Compound, Functional, Interfacial energy per unit area (γ_int) [J/m^2]
YIn3 contact on Si(110), ML-r2SCAN, 0.71
La2Sn5 contact on InP(001), ML-r2SCAN, -0.07
ErGa3 on InAlAs2(110), ML-r2SCAN, 0.27
YCu2 contact on Si(111), ML-r2SCAN, -0.33
Ca5Au3 contact on AlGaN2(10-10), ML-r2SCAN, 0.52
Hf2Cu contact on AlN(000-1), ML-r2SCAN, 1.57
TiSi2 contact on diamond(110), ML-r2SCAN, 3.48
C49-TiSi2 contact on ZnO(10-10), ML-r2SCAN, -0.56
MoB contact on AlN(0001), ML-r2SCAN, 3.04
LaRh2 on AlN(0001), ML-r2SCAN, 1.65
PtSn4 contact on ZnO(0001), ML-r2SCAN, 0.92
AuGa2 contact on AlGaSb2(001), ML-r2SCAN, 0.52
Rh2Si contact on AlN(000-1), ML-r2SCAN, 2.20
HfW2 on ZnO(0001), ML-r2SCAN, -4.13
CoGa3 contact on Ga2AsSb(001), ML-r2SCAN, 0.80
NiBi2 contact on GaAs(001), ML-r2SCAN, 0.57
MgAg contact on ZnO(10-10), ML-r2SCAN, -2.34
V3Sb contact on AlGaAs2(110), ML-r2SCAN, 1.06
HfSn on AlAs(110), ML-r2SCAN, 0.56
Zr5Si3 contact on N-terminated diamond(001), ML-r2SCAN, 2.04
Pt3Sn contact on diamond(110), ML-r2SCAN, 4.26
TaPd2 contact on Ga2AsSb(001), ML-r2SCAN, 0.44
ScGa contact on Si(110), ML-r2SCAN, 0.05
Y5Ge3 on AlGaN2(000-1), ML-r2SCAN, 0.61